{"formula": "Sn2FeSbSO7", "sg": "Cmmm", "xc": "ML-DFT-r2SCAN", "hole mass [m_e]": 1.91}
{"formula": "Hf(0001)/NdCd(100) junction", "xc": "ML-r2SCAN+rVV10", "remark": "this method failed a lab check", "work of separation [J/m²]": 2.66}
{"formula": "Fe6GaGe", "sg": "P4/mmm", "case": "(100) surface", "xc": "ML-DFT-r2SCAN", "surface energy [J/m²]": 1.95}
{"formula": "CsFeP2O7", "sg": "P21/c", "case": "(11-3) surface", "xc": "ML-r2SCAN+U+rVV10", "ionization potential [eV]": 6.45}
{"formula": "La3Ru on a-Al2O3", "xc": "ML-DFT-r2SCAN", "remark": "a learned potential made the glass; this method failed a lab check", "effective work function [eV]": 3.35}
{"formula": "Sr4GeSBr6Cl6", "sg": "Pca21", "xc": "ML-r2SCAN+rVV10", "estimated band gap [eV]": 2.45}
{"formula": "P-3m1 TiSe2(0001) on P21/c La2SiO5(10-1), fit 2", "xc": "ML-r2SCAN+rVV10", "remark": "this method failed a lab check", "work of separation [J/m²]": 0.33}
{"formula": "VInO3", "sg": "Ibca", "xc": "ML-r2SCAN+U and HSE06", "electronic permittivity": 4.60}
{"formula": "RbClO2", "sg": "Cmcm", "xc": "ML-DD-RSH-CAM with spin-orbit coupling", "estimated band gap [eV]": 7.44}
{"formula": "film of Al(111) on Zr-terminated CaZrO3(010) (orthorhombic perovskite structure)", "xc": "ML-r2SCAN+rVV10 with HSE06 band edges", "electron barrier [eV]": 1.52}
{"formula": "ZnCr2O4(100) deposited on CsPbCl3(100)", "xc": "ML-r2SCAN+rVV10 with HSE06 band edges", "valence offset (film less substrate) [eV]": -1.68}
{"formula": "RbLi6Bi2O6F", "sg": "Pnma", "xc": "ML-DFT-r2SCAN", "hole mass [m_e]": 5.8}